Learned estimates of DFT results for possibly hypothetical materials.

Mg2Ga2Fe18AgBi (Cm, monoclinic) was studied in ML-r2SCAN, where its plasma frequency equals 3.5 eV.

Within ML-r2SCAN+rVV10, InSb4Te7 (P-3m1, trigonal) is found to have a plasma frequency of 1.4 eV.

Within ML-r2SCAN, from the Fermi surface, La2SnGa7 (P-4m2, tetragonal) is found to have a mean plasma frequency of 4.5 eV.

Mg2HfFeRh4 (P4/mmm) was studied in ML-r2SCAN, where its plasma frequency equals 3.7 eV.